# A fitted model's guesses for known or invented materials

We ran ML-r²SCAN on LaY3As2Se3 (space group P-3m1) and found that its high-frequency dielectric constant ε∞ (r2SCAN) is 8.8.

When PuTiWSO10 (space group No. 2) is calculated with ML-r²SCAN, the high-frequency dielectric constant is 4.41.

We ran ML-r²SCAN on Sr2TeO5 (space group No. 46) and found that its high-frequency dielectric constant ε∞ (r2SCAN) is 3.36.

When AlRuO3 (space group No. 12) is calculated with ML-r²SCAN, the high-frequency dielectric constant ε∞ (r2SCAN) is 6.90.

We ran ML-r²SCAN on ZnBeSe2 (space group No. 122) and found that its high-frequency dielectric constant is 6.02.

We ran ML-r²SCANh on Mg29Zn8Sc2O40 (space group No. 25) and found that its high-frequency dielectric constant is 3.29.

We ran ML-r²SCAN and r²SCAN+rVV10 on MgGa2H2F6 (space group No. 164) and found that its high-frequency dielectric constant is 2.13.

When KLiSO4 (space group No. 55) is calculated with ML-HSE06, the high-frequency dielectric constant is 2.19.